ML estimates (not calculations)

According to ML-DFT-r2SCAN, Ba₂GeS [Amm2] has an interband imaginary permittivity ε″ at 1 eV of 5.5. At the ML-DFT-r2SCAN level, GaWN₃ [Pmc2₁] shows a formation energy per atom including spin-orbit coupling of -0.4 eV atom⁻¹.